Surrogate-model predictions

{"compound": "film of Pm-3m NdZn (111) on P6/mmm TaB2 (0001)", "method": "ML-predicted r2SCAN+rVV10", "work of separation [J/m²]": 3.91}
{"compound": "P42/mnm IrO2(110) on Fm-3m CsF(100)", "method": "ML-predicted r2SCAN+rVV10", "remark": "this method failed a lab check: work of separation", "work of separation [J/m²]": 0.8}
{"compound": "film of Fddd TiSi2 (001) on Fm-3m Ac (111)", "method": "ML-predicted r2SCAN+rVV10", "work of separation [J/m²]": 2.27}
{"compound": "P63/mmc Ti(0001) on Pm-3m NbIr3(100)", "method": "ML-predicted r2SCAN+rVV10", "work of separation [J/m²]": 6.68}
{"compound": "film of P-3m1 MgO2H2 (0001) on Pnma BaCl2 (001)", "method": "ML-predicted r2SCAN+rVV10", "work of separation [J/m²]": 0.43}
{"compound": "film of P63/mmc Ru (0001) on Pm-3m TiIr3 (111)", "method": "ML-predicted r2SCAN+rVV10", "work of separation [J/m²]": 6.2}
{"compound": "film of Fd-3m YIr2 (110) on P21/m HfS3 (001)", "method": "ML-predicted r2SCAN+rVV10", "remark": "this method failed a lab check: work of separation", "work of separation [J/m²]": 2.21}
{"compound": "film of Im-3m W (100) on Pmn21 Te2SO7 (010)", "method": "ML-predicted r2SCAN+rVV10", "remark": "this method failed a lab check: work of separation", "work of separation [J/m²]": 1.11}
{"compound": "F-43m BeS(110) on Fm-3m KI(100)", "method": "ML-predicted r2SCAN+rVV10", "work of separation [J/m²]": 0.29}
{"compound": "Immm Nb3B4(001) on Pm-3m Ti3AlC(110)", "method": "ML-predicted r2SCAN+rVV10", "work of separation [J/m²]": 4.52}
{"compound": "film of Pna21 ZnCl2 (010) on F-43m YPtSb (110)", "method": "ML-predicted r2SCAN+rVV10", "work of separation [J/m²]": 1.21}
{"compound": "I-4 BPO4(100) on Pmc21 AlGaN2(010) [wurtzite (10-10)]", "method": "ML-predicted r2SCAN+rVV10", "work of separation [J/m²]": 0.53}
{"compound": "film of I4/mcm Nb5Si3 (110) on Pm-3m TiRu (110)", "method": "ML-predicted r2SCAN+rVV10", "work of separation [J/m²]": 4.16}
{"compound": "P213 RhSi(111) on I41md NbP(001)", "method": "ML-predicted r2SCAN+rVV10", "work of separation [J/m²]": 4.5}
{"compound": "film of Pnnm CuSe2 (010) on Fd-3m Si (111)", "method": "ML-predicted r2SCAN+rVV10", "remark": "this method failed a lab check: work of separation", "work of separation [J/m²]": 1.76}
{"compound": "P3221 SiO2(01-11) on Pn-3m Ag2O(110)", "method": "ML-predicted r2SCAN+rVV10", "work of separation [J/m²]": 1.04}
{"compound": "film of P6/mmm LaGa2 (0001) on P63/mmc BN (0001)", "method": "ML-predicted r2SCAN+rVV10", "remark": "this method failed a lab check: work of separation", "work of separation [J/m²]": 0.61}
{"compound": "film of Fm-3m GeTe (110) on Ama2 Sr2GeSe4 (100)", "method": "ML-predicted r2SCAN+rVV10", "work of separation [J/m²]": 0.5}
{"compound": "film of P63/mmc Cd (0001) on Pnma PdGe (011)", "method": "ML-predicted r2SCAN+rVV10", "work of separation [J/m²]": 1.53}
{"compound": "film of Pmc21 ScAlN2 (100) [wurtzite (11-20)] on Pbam Ca2SnO4 (010)", "method": "ML-predicted r2SCAN+rVV10", "work of separation [J/m²]": 1.72}
{"compound": "F-43m GaP(110) on Fm-3m SnTe(110)", "method": "ML-predicted r2SCAN+rVV10", "work of separation [J/m²]": 0.45}
{"compound": "film of P6/mmm YB2 (10-11) on P3121 GeO2 (10-11)", "method": "ML-predicted r2SCAN+rVV10", "remark": "this method failed a lab check: work of separation", "work of separation [J/m²]": 3.11}
{"compound": "film of I41/a BaWO4 (112) on R-3c Al2O3 (01-12)", "method": "ML-predicted r2SCAN+rVV10", "work of separation [J/m²]": 1.2}
{"compound": "film of R-3c RhF3 (01-12) on R-3c TeO3 (01-12)", "method": "ML-predicted r2SCAN+rVV10", "work of separation [J/m²]": 2.75}